Formula	Space group	Case	Theory	Remark	Result
CuGe$_{2}$CoO$_{4}$	I$\bar{4}$	-	ML-r²SCAN+U	-	B$_{0}$ 65 GPa
PdSi in contact with β-Ga$_{2}$O$_{3}$($\bar{2}$01)	-	-	ML-r²SCAN with HSE06 band edges	this method failed a lab check	n-type Schottky barrier height 0.08 eV
bismuth indium gallium sulfide (BiIn$_{2}$GaS$_{6}$)	P2$_{1}$/m	-	ML-DFT-r2SCAN	-	r2SCAN-calculated ε$_{inf}$ 7.11
monolayer SnS2 on Ag(111)	-	-	ML-r²SCAN+rVV10	-	W$_{ad}$ (unrelaxed) 0.88 J/m²
strontium actinium technetium nitride (SrAcTcN$_{4}$)	P2$_{1}$/m	$\mathrm{N_{Sr}}$, Δμ at the growth limit of lowest defect ΔH$_{f}$	ML-r²SCAN with HSE06 band edges	further charges may be stable	ΔH$_{f}$ (E$_{F}$ = E$_{VBM}$ + E$_{g}$/2) 4.56 eV
intermetallic Ti$_{3}$CoRh$_{2}$Bi$_{3}$ (0001) surface	P$\bar{6}$m2	-	ML-DFT-r2SCAN	-	work function φ 3.89 eV
SnGe$_{3}$Se$_{4}$	Cm	-	ML-r²SCAN+rVV10	-	B$_{0}$ 29.6 GPa
MnSi$_{35}$C$_{36}$	P3m1	-	ML-DFT-r2SCAN	-	Drude plasma frequency 1.57 eV
InGeTe	R$\bar{3}$m	$\mathrm{Va_{In}}$	ML-r²SCAN+rVV10 with HSE06 band edges	further charges may be stable	(0/1−) level relative to the valence band maximum 0.00 eV
BiScO3/Ba0.5Ca0.5SnO3 on LaScO3(001)	-	-	an ML model of a dielectric-dependent hybrid with spin–orbit coupling	this method failed a lab check	valence band offset ΔE$_{v}$ (positive if lower in Ba$_{0.5}$Ca$_{0.5}$SnO$_{3}$) 1.46 eV
Ra$_{3}$OTe$_{2}$	Pnma	-	ML-DFT-r2SCAN	-	B$_{0}$ 28.2 GPa
Mg2TeSe	Cm	Mg on Se's site, in the growth that favours it most	ML-r²SCAN+rVV10 with HSE06 band edges	further charges may be stable	ΔH$_{f}$ (E$_{F}$ = E$_{VBM}$ + E$_{g}$/2) 2.32 eV
barium potassium gold oxide (Ba$_{4}$KAuO$_{6}$)	Cmcm	(110) surface plane, from the bulk band edges	ML-DFT-HSE06	-	ionization potential (IP) 3.65 eV
C$_{16}$H$_{20}$Mo$_{6}$N$_{6}$NiO$_{22}$	P$\bar{1}$	-	ML-r²SCAN+rVV10	-	effective mass (holes) 9.6 m_0
Tb2SiO5	C2/c	-	ML-r²SCAN and HSE06	-	high-frequency dielectric constant 3.19
magnesium mercury antimonide (Mg$_{4}$HgSb$_{4}$)	P$\bar{6}$	$\mathrm{Al_{Hg}}$, Δμ at the growth limit of lowest defect ΔH$_{f}$	ML-r²SCAN with HSE06 band edges	further charges may be stable	ΔH$_{f}$ (E$_{F}$ = E$_{VBM}$ + E$_{g}$/2) 0.32 eV
yttrium silver gold oxide (Y$_{2}$AgAuO$_{4}$)	P$\bar{6}$m2	-	ML-DFT-r2SCAN	-	high-frequency dielectric constant 4.78
glassy Y$_{0.68}$Si$_{0.32}$O$_{1.068}$N$_{0.395}$	-	-	ML-DFT-r2SCAN	a learned potential made the glass	predicted energy gap including band tails 3.28 eV
mercury cadmium oxide (HgCd$_{2}$O$_{3}$)	R$\bar{3}$m	neutral $\mathrm{Va_{O}}$, at the O-rich extreme	ML-DFT-r2SCAN	-	formation energy 1.72 eV
film of cubic CuI(110) on Ti$_{5}$Si$_{4}$(101)	-	-	ML-r²SCAN+rVV10	this method failed a lab check	interface separation energy 1.49 J/m²
LaYGeCl$_{2}$	P3m1	-	ML-r²SCAN+rVV10	-	shear modulus of elasticity 18.2 GPa
intermetallic La$_{3}$Pd$_{3}$Ga$_{8}$	Immm	-	ML-DFT (LDA)	-	shear modulus of elasticity 50 GPa
Tl$_{21}$SiSb$_{7}$O$_{30}$	P$\bar{1}$	-	ML-r²SCAN+rVV10	-	predicted band gap E$_{g}$ 1.87 eV
Ca$_{4}$O(PO$_{4}$)$_{2}$	P2$_{1}$	-	ML-DFT-r2SCAN	-	r2SCAN-calculated ε$_{inf}$ 2.79